Estimates, from a fitted model

ML-estimated highest phonon frequency [cm⁻¹]:
Fe0.66Ni0.34Se (P4/nmm, No. 129), 280
MnH6C6Cl8O4, 2600
K4Y3TmF16, 460
SrOsP, 410
V2Co4O9, 850
ScYSi, 300
Bi2Ca2Se5, 190
Ag5C7N9, 2300